{"formula": "Ba3SeTe2", "sg": "P-3m1, no. 164", "xc": "ML-r²SCAN+rVV10", "hole effective mass [mₑ]": 0.79}
{"formula": "Mg2AlSi2Sb5", "sg": "C2221", "xc": "ML-HSE", "predicted VBM–CBM gap [eV]": 1.42}
{"formula": "C10H22CoN4O16P4", "sg": "P-1, no. 2", "xc": "ML-r²SCAN+U+rVV10", "predicted VBM–CBM gap [eV]": 3.17}
{"formula": "strontium zincate", "sg": "P3121, no. 152", "case": "O self-interstitial (O_i)", "xc": "ML-r²SCAN with HSE06 band edges", "remark": "further charges may be stable", "(0/−) thermodynamic transition level above the valence band edge [eV]": 1.88}
{"formula": "bismuth oxide Bi16O25", "sg": "I-42m, no. 121", "xc": "ML-HSE", "predicted VBM–CBM gap [eV]": 0.50}
{"formula": "K3Mn3Se2S4", "sg": "I-42d", "xc": "ML-r²SCAN", "direction-averaged coefficient of linear thermal expansion (CLTE) at 300 K [ppm/°C]": 20.6}
{"formula": "rhombohedral Ba3Nb2O8(0001) grown on rhombohedral ScCl3(0001)", "xc": "ML-r²SCAN+rVV10", "remark": "this method failed a lab check", "interfacial work of separation [J m-2]": 0.21}
{"formula": "GaN–CdxZn1−xO (x = 0.25) heterointerface on a (10−10) Cd0.24Zn0.76O substrate", "xc": "ML-HSE06 + spin-orbit coupling", "remark": "this method failed a lab check", "valence-band edge of the first layer above that of the second layer [eV]": 0.03}